Estimates from a network trained on simulations for possibly hypothetical materials (not calculations).

* CuGa4Al3MnSe9S4 (space group P4122): ML-r²SCAN+rVV10 (remark: without LO-TO splitting) maximum zone-center phonon frequency (no LO-TO splitting) 385 1/cm
* Ba2IF·H2O (space group P21): ML-r²SCAN+rVV10 (remark: without LO-TO splitting) maximum zone-center phonon frequency (no LO-TO splitting) 3303 1/cm
* Rb4P21I (space group Cmcm): ML-r²SCAN+rVV10 (remark: without LO-TO splitting) maximum zone-center phonon frequency (no LO-TO splitting) 515 1/cm
* ZrCu4Te4 (space group I-42m): ML-r2SCAN (remark: without LO-TO splitting) maximum zone-center phonon frequency (no LO-TO splitting) 240 1/cm
* HgSbAsO6 (space group I-42d): ML-r2SCAN (remark: without LO-TO splitting) maximum zone-center phonon frequency (no LO-TO splitting) 761 1/cm
* Fe3HfSi2 (space group C2/m): ML-r2SCAN (remark: without LO-TO splitting) maximum zone-center phonon frequency (no LO-TO splitting) 441 1/cm
* Fe2SeO6 (space group P42/mnm): ML-r²SCAN+U (remark: without LO-TO splitting) maximum zone-center phonon frequency (no LO-TO splitting) 778 1/cm
* W2RuN (space group P-6m2): ML-r2SCAN (remark: without LO-TO splitting) maximum zone-center phonon frequency (no LO-TO splitting) 512 1/cm